Q: What does ML-DFT-r2SCAN give for BaGe6O8 in Imm2?
A: The second-order elastic constant C12 is 32 GPa.

Q: What does ML-DFT-r2SCAN give for Sc4RhPd3 in P4/mmm?
A: The second-order elastic constant C12 is 103 GPa.

Q: What does ML-DFT-r2SCAN give for La5Mg4In in P4/mmm?
A: The second-order elastic constant C12 is 31 GPa.

Q: What does ML-DFT-r2SCAN give for Sc3Cu2Au in P4/mmm?
A: The second-order elastic constant C12 is 79 GPa.

Task: estimate the ML-r2SCAN+U result for Sr3Y3Cr4SnW3O22 in P21.
Answer: second-order elastic constant C12 120 GPa

Task: estimate the ML-DFT-r2SCAN result for ZrNi2Ge3 in I4/mmm.
Answer: second-order elastic constant C12 90 GPa

Task: estimate the ML-DFT-r2SCAN result for ScPdTe in P2/c.
Answer: second-order elastic constant C12 63 GPa

Task: estimate the ML-DFT-r2SCAN result for CaSr2Ga in I4/mmm.
Answer: second-order elastic constant C12 10 GPa